# Machine-learning estimates

| Crystal | Symmetry | Method | Density [g/cm³] |
|---|---|---|---|
| hexagonal Zr3Mn2In3 | P-62m | ML-r2SCAN | 7.4 |
| triclinic Ca3ZnPd | P-1 | ML-r2SCAN | 3.4 |
| CaSc4O6 | C2/m | ML-r2SCAN | 4.0 |
| LaYCuSi3 | Fmmm | ML-r2SCAN | 5.2 |
| monoclinic RbTaV2O8 | P2/c | ML-r2SCAN+rVV10 | 4.6 |
| monoclinic Rh6NiGa | C2/m | ML-r2SCAN | 12 |
| trigonal Ca3MgGeTe5 | P3m1 | ML-r2SCAN+rVV10 | 4.7 |
| monoclinic K8Mg3BeSe8 | P2_1/c | ML-r2SCAN+rVV10 | 2.9 |